Machine-learning estimates, not calculations

Q: What does ML-r²SCAN+rVV10 give for cubic ZrRu(110)/cubic KCl(100) (remark: this method failed a lab check: work of separation)?
A: The work of separation is 0.5 J/m2.